Machine-learning estimates, not calculations

Hf3Al3C5 (0001)/SrMg (111) stack
functional: surrogate r2SCAN+rVV10
work of separation: 2.15 J/m²

NbB (010)/AlInN2 (010) [wurtzite (10-10)] stack
functional: surrogate r2SCAN+rVV10
remark: this method failed a lab check: work of separation
work of separation: 3.23 J/m²

PtAl (110)/A15 W (110) stack
functional: surrogate r2SCAN+rVV10
work of separation: 5.03 J/m²

Nb (100)/Ru (10-10) stack
functional: surrogate r2SCAN+rVV10
work of separation: 5.23 J/m²

ScPtSb (110)/YPO4 (100) stack
functional: surrogate r2SCAN+rVV10
work of separation: 1.33 J/m²

C2/m ZnV2O6(001) on P2/c MgWO4(010)
functional: surrogate r2SCAN+rVV10
work of separation: 0.77 J/m²

Ti2AlC (0001)/Ni3B (011) stack
functional: surrogate r2SCAN+rVV10
work of separation: 5.1 J/m²

Pt3Si (10-1)/HfSi (001) stack
functional: surrogate r2SCAN+rVV10
work of separation: 3.75 J/m²

Fm-3m Au(110) on P63/mmc Be(10-11)
functional: surrogate r2SCAN+rVV10
work of separation: 2.96 J/m²

Pnnm NiSb2(101) on Fm-3m Mg2Sn(110)
functional: surrogate r2SCAN+rVV10
remark: this method failed a lab check: work of separation
work of separation: 1.07 J/m²

Pm-3n Mo3Si(111) on P63/mmc TlInS2(0001)
functional: surrogate r2SCAN+rVV10
remark: this method failed a lab check: work of separation
work of separation: 0.98 J/m²

AuBr (001)/KDyS2 (0001) stack
functional: surrogate r2SCAN+rVV10
work of separation: 0.3 J/m²

LaB6 (111)/BaMoO3 (111) stack
functional: surrogate r2SCAN+rVV10
work of separation: 3.22 J/m²

Nb (110)/BaAu2P4 (111) stack
functional: surrogate r2SCAN+rVV10
remark: this method failed a lab check: work of separation
work of separation: 2.5 J/m²

PrHg (100)/BiOCl (001) stack
functional: surrogate r2SCAN+rVV10
remark: this method failed a lab check: work of separation
work of separation: 1.4 J/m²

Cmcm Pd3S(001) on I41/amd Sn(110)
functional: surrogate r2SCAN+rVV10
work of separation: 2.64 J/m²